## CsNaCuAs [P2₁/m]
ML-DFT-r2SCAN results
electronic dielectric permittivity ε_el (r2SCAN meta-GGA): 7.29

## a-Al₀.₉Zn₀.₁O₁.₄₅/GaN insulator-semiconductor interface
ML-r2SCAN with hybrid band edges results
remark: a learned potential made the glass; this method failed a lab check
ΔE_c (Al₀.₉Zn₀.₁O₁.₄₅ relative to GaN): 2.27 eV

## CaGeSe₂ [R3̄m], calcium-on-selenium antisite defect, in the growth limit that most favours this defect
ML-r2SCAN+rVV10 with HSE06 band edges results
remark: further charges may be stable
formation energy (E_F = E_g/2): 3.77 eV

## La2Pd3PtAs4 [P63/mmc]
ML-DFT-r2SCAN results
G: 34.8 GPa

## Pd [Fm-3m], dilute Cu solute
ML-DFT-r2SCAN results
heat of solution ΔH_sol from the pure element: -0.19 eV

## Sr₂SnSe₃F₂ [Pnma]
ML-DFT-r2SCAN results
effective hole mass: 1.49 m₀

## RaSr₉LiAl₆As₁₃ [P4/mmm]
ML-r2SCAN+rVV10 results
average linear thermal expansion coefficient at 300 K: 13.4 ppm/°C

## Ba₈Nb₆In₄SiO₂₇ [P1]
ML-DFT-r2SCAN results
heat of formation: -2.86 eV per atom

## ordered Ta₀.₅Nb₀.₅W [P321]
ML-DFT-r2SCAN results
heat of formation: -0.03 eV per atom

## orthorhombic PbO (100) deposited on cubic Si (111), lattice match 2
ML-r2SCAN+rVV10 with HSE06 band edges results
valence band offset of PbO with respect to Si: -1.02 eV

## KGaAl₂MgP₄ [P6₃mc], temperature: 300
ML-r2SCAN+rVV10 results
isotopically pure average lattice thermal conductivity at 300 K (r2SCAN, BTE): 10.0 W m⁻¹ K⁻¹

## TiNbVO₆ [P2₁]
ML-DFT-r2SCAN results
bulk elastic modulus: 218 GPa

## YF3 [P-3c1], Mo on Y's site
ML-DFT-HSE06 results
remark: further charges may be stable
(0/-) thermodynamic transition level above the valence band edge: 6.83 eV

## ScIr₄B₄ (001) [P4₂/nmc]
ML-DFT-r2SCAN results
workfunction: 4.19 eV

## amorphous Al₀.₄₄Si₀.₃₅Y₀.₂₁O₁.₆₇₅
ML-DFT-r2SCAN results
remark: a learned potential made the glass
formation energy per atom (ΔE_f): -3.20 eV per atom

## Gd₂AgAl₃ [Pmm2]
ML-DFT-r2SCAN results
bulk elastic modulus: 75 GPa